Surrogate-model predictions for real and hypothetical materials (not calculations)

1. Hg7Cd16IrSe16S8 (P1): ML-r2SCAN+rVV10 shear modulus 13 GPa
2. NiAgCs2O4 (No. 38): ML-r2SCAN+U shear modulus 11 GPa
3. Ta3VO10 (C2/c): ML-r²SCAN shear modulus 69 GPa
4. LiGaCl4 (lithium tetrachlorogallate) (No. 14): ML-r²SCAN shear modulus 6 GPa